{"formula": "Co2IrZn", "sg": "Fm-3m, #225", "xc": "ML-DFT (r2SCAN)", "mean linear thermal expansion at 300 K [ppm/K]": 10.7}